Properties predicted by machine learning for real and hypothetical materials.

[ML-r²SCAN+rVV10 with HSE06 band edges] NaF(100) (Fm-3m)/CaMg2As2(0001) (P-3m1) heterojunction: valence band discontinuity ΔEv (positive if higher in the film) = -6.35 eV
[ML-r²SCAN+rVV10 with HSE06 band edges] V(110)/C(111) (diamond structure) interface: Schottky barrier to the conduction band = 3.98 eV
[ML-r²SCAN+rVV10] Pt3K2Sb3 (P6_3/mcm): K0 = 51.6 GPa
[ML-r²SCAN+rVV10 with HSE06 band edges] Pb(001)/Sc2Si2O7(110) (thortveitite structure) interface: Schottky barrier to the conduction band = 1.75 eV